These calculated values have been blurred a little, so none is exact.

Approximate r²SCAN puts the 3D migration barrier for migration of the Ru_Ta–Va_Ta pair in bcc Ta (Im-3m, No. 229) at 2.0 eV.
In approximate HSE, the association energy (neutral pair from neutral constituents, > 0 is attractive) associated with a Na_i-Ge_Si pair in quartz (SiO2) (P3221, No. 154) is about 1.7 eV.
The association energy (neutral pair from neutral constituents, > 0 is attractive) obtained with approximate HSE for C on N's site next to Sn on Ga's site in wurtzite GaN (P63mc) is about 3.48 eV.
[approximate r2SCAN+rVV10 with HSE06 band edges] The conduction band offset ΔEc (positive if lower in InSe) for 1L-PtSe2/1L-InSe is -0.09 eV.
The predicted double donor level (2+/+) above Ev for a N_O-Li_Ga pair in beta-Ga2O3 (C2/m, No. 12), using approximate HSE, is about 2.14 eV.
For a Va_N-Si_B pair in cubic BN (F-43m, No. 216) (remark: v_N can rearrange into a lower defect), the association energy (Si_B (q = +1) + Va_N (q = 0) ⇌ (Si_B–Va_N) (q = +1), > 0 is attractive) at the approximate r²SCAN level of theory is 2.64 eV.
Next is O as an interstitial at the interface of Si0.5Ge0.5 on Si(110) (0.6×10¹⁴ per cm²) (remark: the alloy is an ordered stand-in), where approximate r²SCAN puts the change in the band discontinuities (Si0.5Ge0.5 minus silicon) at 0.02 eV.
The short answer is that the approximate r2SCAN (Ansatz, unrelaxed) change in n-type Schottky barrier height for As for Si in plane 2 (site 1, with 4 Si as neighbours) at a contact of amorphous Ti0.50Si0.50 on Si, sample 1 is about -0.2 eV.
At the approximate r²SCAN level, the conduction band offset ΔEc (positive if lower in Si) for the Si0.5Ge0.5/Si(110) interface (remark: the alloy is an ordered stand-in) is -0.1 eV.
Based on approximate r²SCAN, the E_rel of the interface interstitial vs. the main interface site for F (interstitial) at the boundary between the GaAs layer and the underlying Ge(110) (areal density 1.46 × 10¹⁴ cm⁻²) is estimated at about 0.08 eV.
Using approximate r2SCAN with HSE06 band edges, we find that the Ec − EF at the interface for ScSi deposited on Si(100), with Cl segregated at the interface (remark: this method failed its lab check) is -0.07 eV.
Evaluating the valence band offset ΔEv (positive if lower in HfZrO4) for I4/mmm Ba4As2O(001)/P21 HfZrO4(001) [ferroelectric hafnia (100)] with approximate r2SCAN+rVV10 with HSE06 band edges gives about 3.80 eV.
When Cr_i migration in hexagonal BN (P63/mmc, No. 194, q=+1, unpaired electrons: 5) is treated with approximate HSE, the energy barrier for migration within the (0 0 1) plane is about 0.05 eV.
Within the approximate HSE approximation, the migration energy along [0 0 1] for migration of the Y_Hf–Va_Hf pair in monoclinic HfO2 (P21/c, No. 14, q=-5) (remark: The guest and the vacancy have formal charges of one sign, so they may repel, and be kept together only by the definition) takes the value about 2.58 eV.
Within approximate HSE, the transition level (+/-) below Ec for Be on Ga's site next to Be on Ga's site in wurtzite GaN (P63mc) (remark: the host may rearrange around Be_Ga–Be_Ga(+1)) comes to 2.42 eV.
The approximate r²SCAN number for the dopant energy at the interface relative to that in bulk GaAs of the Cd-for-Al or Cd-for-Ga substitution at the heterointerface of Al0.25Ga0.75As on (001)-oriented GaAs (areal density 1.56 × 10¹⁴ cm⁻²) is about 0.0 eV.
